Predictions of a model fitted to DFT (not calculations):

formula & space group & system & functional & remark & result \\
\hline
AlAs0.25Sb0.75/In0.25Al0.75Sb on GaSb(001) & - & - & ML-HSE06 + spin-orbit coupling & this method failed a lab check & valence band lineup (AlAs$_{0.25}$Sb$_{0.75}$ measured from In$_{0.25}$Al$_{0.75}$Sb) -0.3 eV \\
Ba1 F7 P1 & P$\bar{1}$, no. 2 & - & ML-r2SCAN & - & ΔE$_{f}$ -3.4 eV atom⁻¹ \\
ZnAlGe2As4 & Fmm2 & - & ML-r2SCAN & - & rigidity modulus 30 GPa \\
Au1 Ca2 Sn1 & Fm$\bar{3}$m, no. 225 & gold–calcium anti-site defect pair, charge: 0 & ML-r2SCAN & - & energy required to interchange two atoms on nearby lattice sites 1.8 eV \\
O7 Sc3 V1 & C222$_{1}$, no. 20 & - & ML-r2SCAN & - & estimated band-gap energy 1.8 eV \\
Pt1 S5 Y6 & C2/m, no. 12 & - & ML-r2SCAN & - & bulk elastic modulus 87 GPa \\
cubic CaO(100)/hexagonal BN(0001) junction & - & - & ML-r2SCAN+rVV10 with HSE06 band edges & - & valence band lineup (CaO measured from BN) 1.6 eV \\
β-(Al$_{0.25}$Ga$_{0.75}$)$_{2}$O$_{3}$/β-Al$_{0.25}$In$_{0.25}$Ga$_{1.5}$O$_{3}$ heterostructure, strained to β-Al$_{0.75}$Ga$_{1.25}$O$_{3}$ (010) & - & - & an ML model of a dielectric-dependent hybrid + spin-orbit coupling & this method failed a lab check & conduction band lineup (β-Al$_{0.25}$In$_{0.25}$Ga$_{1.5}$O$_{3}$ measured from β-Al$_{0.5}$Ga$_{1.5}$O$_{3}$) -0.6 eV \\
CeSbLi2O2S2 & P4mm & - & ML-r2SCAN & - & electron band mass 0.5 m_0 \\
non-crystalline Ti$_{0.78}$Sr$_{0.22}$O$_{1.78}$ & - & - & ML-r2SCAN+rVV10 & a learned potential made the glass & mass density 4.1 g/cm^3 \\
ZnSe/InGaAs (6.25% In) heterostructure, strained to GaAs (001) & - & - & ML-HSE06 + spin-orbit coupling & this method failed a lab check & valence band lineup (ZnSe measured from In$_{0.0625}$Ga$_{0.9375}$As) -0.9 eV \\
non-crystalline Sn$_{0.46}$Ge$_{0.37}$In$_{0.17}$O$_{1.915}$ & - & - & ML-r2SCAN & a learned potential made the glass & static k value 13 \\